Calculated results with some random noise added

Calculations on iron incorporated on the gallium sublattice complexed with germanium incorporated on the gallium sublattice in hexagonal GaN with approximate HSE06 yield a binding energy (positive if they attract) (between neutral defects) of 0.66 eV.
Calculations on oxygen incorporated on the fluorine sublattice complexed with the hydrogen interstitial in α-CaF₂ with approximate HSE06 yield a binding energy (positive if they attract) (O_F(0) + H_i(+1) → O_F–H_i(+1)) of 0.64 eV.
Calculations on boron incorporated on the aluminum sublattice complexed with a nitrogen interstitial in w-AlN with approximate HSE06 yield a binding energy (positive if they attract) (B_Al(0) + N_i(+1) → B_Al–N_i(+1)) of 1.46 eV.
Calculations on zinc incorporated on the aluminum sublattice complexed with zinc incorporated on the aluminum sublattice in alpha-Al₂O₃ with approximate HSE06 yield a binding energy (positive if they attract) (Fermi level at the conduction band's bottom) of -0.68 eV.